# A fitted model's guesses (not first-principles results)

ML-r2SCAN+rVV10 gives bixbyite-structured indium oxide (110) with a nickel(001) overlayer (remark: this method failed a lab check) a W_sep of 2.20 J/m².
ML-r2SCAN with HSE06's shift gives amorphous Ti42Ge32Hf26 oxide (remark: a learned potential made the glass; this method failed a lab check) an estimated optical gap E_opt from Tauc extrapolation of 4.35 eV.
ML-r2SCAN+rVV10 predicts that the (100) surface of B2S3 (space group P21/c) (from the bulk band edges) has a valence band maximum below the vacuum level of 6.47 eV.
ML-r2SCAN+rVV10 predicts that ordered BeSe₀.₂₅Te₀.₇₅(110) (space group Pmn2₁) has a valence band maximum below the vacuum level of 5.70 eV.
ML-r2SCAN+rVV10 with HSE06 band edges predicts that the scandium vanadate (101) (I4₁/amd)/lead titanate (110) (Pm3̄m) heterojunction has a valence-band edge of ScVO₄ above that of PbTiO₃ of -1.47 eV.
ML-r2SCAN+rVV10 gives a VTc(110) (Pm3̄m)/carbon(100) (Fd3̄m) junction (remark: this method failed a lab check) a W_sep of 5.49 J/m².
ML-DFT (r2SCAN) gives V₆O₇ (space group P1̄) an estimated electronic band gap of 0.08 eV.
ML-r2SCAN+rVV10 gives a-Sb₅₂W₂₄Se₂₄ (remark: a learned potential made the glass) a density of 7.66 g cm⁻³.